Estimates, from a fitted model

Columns: ML-estimated bandgap [electron volts]; ML-estimated heat conductivity [W/(m K)]; ML-estimated hardness [GPa]; ML-estimated energy of formation [eV/at.]
Cs0.5In0.5Tl0.84Cl3, 3.8, 0.380, 0.54, -1.5
SrSn3GeHgS10, 2.2, 0.58, 2.06, -0.70
CsSn0.1Ge0.9Br3, 2.4, 0.430, 0.74, -1.3
Sr1.08Co0.92GeO4, 3.0, 2.58, 5.8, -2.3
Ba0.9Sr0.1Si2, 1.2, 2.83, 3.70, -0.47
Mg0.14Ni0.86O, 3.9, 13.0, 7.3, -1.5
Rb2Si2S5, 3.9, 1.11, 1.24, -1.2
MnN4, 3.4, 6.5, 3.54, 0.39
Cs0.2Rb0.8LiSe, 3.1, 1.09, 1.07, -1.4
BaCdSe2, 2.3, 0.95, 1.56, -1.5
Os0.95Br0.05S2, 1.8, 12.7, 13.9, -0.48
Ga2Ge2Te5, 0.8, 1.10, 1.73, -0.32
Nd3SCl3O6, 5.4, 1.53, 2.82, -3.0
Li4Mo0.75W0.25O5, 3.4, 2.29, 4.19, -2.3
Hg3V2O8, 2.8, 1.76, 3.12, -1.6
KInSn2O6, 3.4, 5.9, 6.8, -2.0